## rhombohedral Ba$_{2}$Y$_{2}$MgTi$_{3}$O$_{12}$ (space group No. 166), (10$\bar{1}$4) slab
ML-r2SCAN meta-GGA results
γ$_{surf}$: 1.1 J/m2

## orthorhombic Mg$_{2}$ZnSeO$_{2}$ (space group No. 36), (1 1 0) slab
ML-r2SCAN+rVV10 results
γ$_{surf}$: 0.9 J/m2

## monoclinic SrCa$_{3}$Al$_{16}$O$_{28}$ (space group No. 3), (1 1 0) slab
ML-r2SCAN meta-GGA results
γ$_{surf}$: 1.6 J/m2

## tetragonal Li$_{5}$ZnN$_{4}$ (space group No. 83), (1 2 0) slab
ML-r2SCAN meta-GGA results
γ$_{surf}$: 0.6 J/m2